Rough figures, taken from calculations and perturbed at random

formula, system, functional, remark, result
wurtzite AlN, one Li atom in place of a host Al atom directly beside a vacant N site, approximate HSE06, -, "+2/+1 level, VBM-referenced 0.24 eV"
silicon, Au_Si-Ga_Si complex, approximate HSE06, -, transition level above valence band (+1/0) 0.17 eV
rhombohedral LaAlO3, single Mg atom replacing Al paired with Sr occupying one La site at nearest-neighbour distance, approximate HSE06, the host may rearrange around Mg_Al–Sr_La(+2); the host may rearrange around Mg_Al–Sr_La(+1), transition level above valence band (+2/+1) 0.11 eV
diamond, C vacancy, approximate HSE06, -, ε(+1/0) referenced to the valence band edge 0.73 eV
cubic Sc2O3, nearest-neighbor pair of interstitial H and F replacing an O atom, approximate HSE06, -, transition level for 0/-1 relative to the VBM 5.37 eV
baddeleyite-type HfO2, nearest-neighbour pair of H at an interstitial site and one Ta atom in place of a host Hf atom, approximate HSE06, -, transition level for 0/-1 relative to the VBM 5.35 eV
cuprite Cu2O, first-neighbour pair formed by Zn substituting for Cu and Cl on the O sublattice, approximate HSE06, the host may rearrange around Cl_O–Zn_Cu(-1), (0/-1) level measured from the valence band maximum 1.57 eV
β-Ga2O3, one In atom in place of a host Ga atom and an interstitial O atom side by side, approximate HSE06, the host may rearrange around In_Ga–O_i(+2), energy of the +2/+1 transition above the valence band top 0.85 eV